However they are worded, all statements below give machine-learned estimates of the named method's results, not calculations or measurements. Some random noise has been added.

Applied to the complex formed when the O interstitial joins a vacancy with two Bi on neighbouring lattice sites in Si (Fd-3m), ML-predicted HSE06 gives the attachment energy (one extra neutral interstitial joining a neutral cluster, positive if bound) as 2.2 eV.
For Hf occupying one Si site with one Nb atom in an interstitial position as its nearest neighbour in SiGe, ordered as zinc blende (the real alloy is random), the binding energy (neutral pair relative to its separate neutral parts, positive if bound) expected from ML-predicted HSE06 is about 1.2 eV.
For the S-on-Si substitution and the Al interstitial side by side in Si (Fd-3m), ML-predicted HSE06 gives the binding energy (separated minus paired, all defects neutral) as 1.7 eV.
With exchange and correlation described by ML-predicted HSE06, the binding energy (separated minus paired, all defects neutral) for a single Ni atom replacing Si immediately neighbouring substitutional N in Si (Fd-3m) is 1.4 eV.
Applied to the 1NN complex of the W interstitial with the As-on-Si substitution in SiGe, ordered as zinc blende (the real alloy is random), ML-predicted HSE06 gives the pair stabilization energy (energy saved by combining two neutral defects into a neutral complex) as about 0.19 eV.
